Formula, Method, Remark, Work of separation [J/m²]
bilayer of BeGaI, ML-r²SCAN+rVV10, this method failed a lab check, 0.235
bilayer of CrAgP2S6, ML-r²SCAN+rVV10, this method failed a lab check, 0.252
bilayer of LaSiI, ML-r²SCAN+rVV10, this method failed a lab check, 0.230
bilayer of WSe3, ML-r²SCAN+rVV10, this method failed a lab check, 0.338
bilayer VCl3, ML-r²SCAN+rVV10, this method failed a lab check, 0.199
bilayer of AcAgP2Se6, ML-r²SCAN+rVV10, this method failed a lab check, 0.264
bilayer of RhAg2Se4, ML-r²SCAN+rVV10, this method failed a lab check, 0.492
bilayer of NiPS3, ML-r²SCAN+rVV10, this method failed a lab check, 0.276
bilayer of CuTe, ML-r²SCAN+rVV10, this method failed a lab check, 0.344
bilayer GeBi2Te4, ML-r²SCAN+rVV10, this method failed a lab check, 0.314
bilayer of TiZrSe4, ML-r²SCAN+rVV10, this method failed a lab check, 0.308
bilayer of Sb2Te2O, ML-r²SCAN+rVV10, this method failed a lab check, 0.322